## tetragonal Sr2LaBiO6 [I4/m, #87]
ML-HSE06 results
predicted electronic band gap: 3.56 eV

## Au12In3Ir [P4/mmm]
ML-HSE06 results
predicted electronic band gap: 0.00 eV